Machine-learning estimates, not calculations

According to ML-predicted r²SCAN+rVV10, hexagonal Ti₂InN(0001) on a tetragonal Pt₂Si(101) substrate has a work of separation of 4.45 J/m².

At the ML-predicted r²SCAN+rVV10 level, I4/mmm TiH2(101) on I4/mcm TlInTe2(110) (remark: this method failed a lab check: work of separation) shows a work of separation of 0.96 J/m².

According to ML-predicted r²SCAN+rVV10, MAX-phase V₂GaC(0001) on a rhombohedral Sr₂NBr(10-14) substrate (remark: this method failed a lab check: work of separation) has a work of separation of 1.12 J/m².

According to ML-predicted r²SCAN+rVV10, hexagonal LaCu₂(0001) on an orthorhombic ScAlN₂(100) [wurtzite (11-20)] substrate (remark: this method failed a lab check: work of separation) has a work of separation of 1.85 J/m².